Crystal & Space group & Case & Theory & γ$_{surf}$ [J/m^2] \\
\hline
AgF$_4$La & P3 & (2$\bar{1}$$\bar{1}$1) surface & ML-DFT-r2SCAN & 0.58 \\
B$_6$Ga$_2$Ni$_{21}$ & Fm$\bar{3}$m & (331) surface & ML-DFT-r2SCAN & 2.45 \\
Mn2Co3Si & P63/mmc & (0001) surface & ML-DFT-r2SCAN & 2.20 \\
C$_{13}$Cd$_3$Mo$_{14}$ & P$\bar{6}$m2 & (0001) surface & ML-DFT-r2SCAN & 0.64 \\
ordered Ba$_{0.5}$Ca$_{0.5}$NiO$_3$ & R3 & (0001) surface & ML-DFT-r2SCAN & 0.67 \\
chlorotrifluoromethane & Cmc2$_1$ & (010) surface & ML-r2SCAN+rVV10 & 0.08 \\
ordered Cd$_{0.25}$Zn$_{0.75}$Te & I$\bar{4}$2m & (101) surface & ML-DFT-r2SCAN & 0.37 \\
Al$_4$NiPtRu$_2$ & R$\bar{3}$m & (01$\bar{1}$2) surface & ML-DFT-r2SCAN & 2.15 \\
Zr8N5 & C2/m & (11-1) surface & ML-DFT-r2SCAN & 2.15 \\
La5CuTi2O7Se5 & Pmm2 & (100) surface & ML-DFT-r2SCAN & 0.81 \\
AuCdZr & P$\bar{6}$2m & (30$\bar{3}$2) surface & ML-r2SCAN+rVV10 & 1.61 \\
ZrTe5 & Cmcm & (111) surface & ML-rev-vdW-DF2 & 0.24 \\
Hf8O2N & C2/m & (131) surface & ML-DFT-r2SCAN & 1.91 \\
AuNNb$_3$ & Cmcm & (001) surface & ML-DFT-PBEsol & 2.38 \\
CaSiO3 & R-3m & (10-14) surface & ML-DFT-r2SCAN & 0.74 \\
HfN$_6$Sc$_6$Zr$_2$ & P$\bar{3}$1m & (0001) surface & ML-r2SCAN+rVV10 & 1.86 \\
Cs4Ti3S14 & C2/c & (310) surface & ML-r2SCAN+rVV10 & 0.26 \\
CoInPt$_6$ & P4/mmm & (113) surface & ML-DFT-r2SCAN & 1.69 \\
Zr4TiN4 & I4/m & (310) surface & ML-DFT-r2SCAN & 1.62 \\
MnO$_4$Ti$_2$ & Pnnm & (010) surface & ML-DFT-r2SCAN & 1.14 \\
Y3HfMn2Se2 & P4mm & (113) surface & ML-DFT-r2SCAN & 1.04 \\
SnAc2Si2S2 & R-3m & (11-20) surface & ML-DFT-r2SCAN & 0.67 \\
FeBr & Cmcm & (101) surface & ML-r2SCAN+rVV10 & 0.21 \\
AlO$_6$Sc$_3$ & R3 & (01$\bar{1}$2) surface & ML-DFT-r2SCAN & 1.45 \\